compound; theory; unrelaxed work of separation [J/m²]
1L HfS2/IrTe2; ML-r2SCAN+rVV10; 0.26